{"formula": "Si0.25Ge0.75/Si0.9375Sn0.0625 on Si(110)", "xc": "ML-HSE06 with spin–orbit coupling", "remark": "this method failed a lab check", "ΔEv (Si0.25Ge0.75 relative to Si0.9375Sn0.0625) [eV]": 0.5}
{"formula": "junction between In0.625Ga0.375As and ZnS0.4375Te0.5625 on ZnSe(001)", "xc": "ML-HSE06 with spin–orbit coupling", "remark": "this method failed a lab check", "ΔEv (In0.625Ga0.375As relative to ZnS0.4375Te0.5625) [eV]": 0.5}
{"formula": "junction between Zn0.3125Mg0.6875S0.875Se0.125 and ZnS0.6875Se0.0625Te0.25 on MgS0.875Se0.125(001)", "xc": "ML-HSE06 with spin–orbit coupling", "remark": "this method failed a lab check", "ΔEv (Zn0.3125Mg0.6875S0.875Se0.125 relative to ZnS0.6875Se0.0625Te0.25) [eV]": -1.3}
{"formula": "junction between MgTe and Cd0.75Mg0.25Te on MgTe(110)", "xc": "ML-HSE06 with spin–orbit coupling", "remark": "this method failed a lab check", "ΔEv (MgTe relative to Cd0.75Mg0.25Te) [eV]": -0.6}
{"formula": "junction between CdSe0.25Te0.75 and Hg0.5Zn0.0625Mg0.4375Te on CdTe(001)", "xc": "ML-HSE06 with spin–orbit coupling", "remark": "this method failed a lab check", "ΔEv (CdSe0.25Te0.75 relative to Hg0.5Zn0.0625Mg0.4375Te) [eV]": 0.0}
{"formula": "junction between Al0.0625Ga0.9375As0.5625Sb0.4375 and InP on Ge(110)", "xc": "ML-HSE06 with spin–orbit coupling", "remark": "this method failed a lab check", "ΔEv (Al0.0625Ga0.9375As0.5625Sb0.4375 relative to InP) [eV]": 0.8}
{"formula": "GaAs0.5P0.5/GaP on In0.25Al0.75As(001)", "xc": "ML-HSE06 with spin–orbit coupling", "remark": "this method failed a lab check", "ΔEv (GaAs0.5P0.5 relative to GaP) [eV]": 0.1}
{"formula": "junction between Zn0.1875Cd0.8125Se and In0.1875Ga0.8125Sb on InP(001)", "xc": "ML-HSE06 with spin–orbit coupling", "remark": "this method failed a lab check", "ΔEv (Zn0.1875Cd0.8125Se relative to In0.1875Ga0.8125Sb) [eV]": -1.7}